Approximate values: calculated results with some random noise added.

For a system consisting of Ti2Pd on Ge(110) (remark: this method failed its lab check), the approximate r2SCAN with HSE06 band edges electron barrier is 0.51 eV.
If you need the electron barrier for RhIn on a β-Ga2O3 (001) substrate (remark: this method failed its lab check), approximate r2SCAN with HSE06 band edges gives about 1.1 eV.
Next is V3B4 (112)/CaMg2Bi2 (0001) (remark: this method failed a lab check: a barrier's change between two metals on one substrate), where approximate r2SCAN+rVV10 with HSE06 band edges puts the electron barrier at 0.78 eV.
When Fm-3m HfB12(111) on P63mc BeO(10-10) (remark: this method failed a lab check: a barrier's change between two metals on one substrate) is treated with approximate r2SCAN+rVV10 with HSE06 band edges, the electron barrier is 5.0 eV.
The entry for AuSn on a GaAs (100) substrate (remark: this method failed its lab check) records the approximate r2SCAN with HSE06 band edges electron barrier as about 0.4 eV.
For NiSb (0001)/YOF (0001) (remark: this method failed a lab check: a barrier's change between two metals on one substrate), approximate r2SCAN+rVV10 with HSE06 band edges gives the electron barrier as 1.99 eV.
For the electron barrier of CrB4 (101)/Ge (100) (remark: this method failed a lab check: a barrier's change between two metals on one substrate), approximate r2SCAN+rVV10 with HSE06 band edges yields about 0.5 eV.
